compound  symmetry  system  method  surface energy [J/m2]
FeGe2Mn3  #187  (10-10) face  ML-DFT-r2SCAN  1.3